Machine-learning estimates, not calculations

{"compound": "ErMg (100) covered by Pt (111)", "method": "ML-estimated r2SCAN+rVV10", "work of separation [J/m²]": 5}
{"compound": "Ir₄Si₅ (001) covered by NbAu₂ (101̄1)", "method": "ML-estimated r2SCAN+rVV10", "work of separation [J/m²]": 3.1}
{"compound": "InAs (110) covered by cubic CuI (100)", "method": "ML-estimated r2SCAN+rVV10", "work of separation [J/m²]": 0.4}
{"compound": "La (111)/TaSi₂ (0001) interface", "method": "ML-estimated r2SCAN+rVV10", "remark": "this method has passed no lab check, and failed one on pairs that react", "work of separation [J/m²]": 3}
{"compound": "NaO (101̄0) covered by LiBr (110)", "method": "ML-estimated r2SCAN+rVV10", "work of separation [J/m²]": 0.8}
{"compound": "Im-3m Nb(111) on P63/mmc YSF(0001)", "method": "ML-estimated r2SCAN+rVV10", "remark": "this method failed a lab check: work of separation", "work of separation [J/m²]": 1.3}
{"compound": "P63/mmc Cd(0001) on Pnma Pd3B(001)", "method": "ML-estimated r2SCAN+rVV10", "work of separation [J/m²]": 2.3}
{"compound": "CuAu (101)/N-terminated Ta₂N (1̄21̄1) interface", "method": "ML-estimated r2SCAN+rVV10", "remark": "this method has passed no lab check, and failed one on pairs that react", "work of separation [J/m²]": 2.7}
{"compound": "CsAuCl₃ (112) covered by Pd₂B (010)", "method": "ML-estimated r2SCAN+rVV10", "remark": "this method failed a lab check: work of separation", "work of separation [J/m²]": 1}
{"compound": "Fm-3m Cs2GeF6(111) on R3m InSe(0001)", "method": "ML-estimated r2SCAN+rVV10", "work of separation [J/m²]": 0.2}
{"compound": "LaCuO₃ (112̄0) covered by Ag (110)", "method": "ML-estimated r2SCAN+rVV10", "work of separation [J/m²]": 1.6}
{"compound": "Fm-3m Ag(110) on P6/mmm YCu5(10-10)", "method": "ML-estimated r2SCAN+rVV10", "work of separation [J/m²]": 2.4}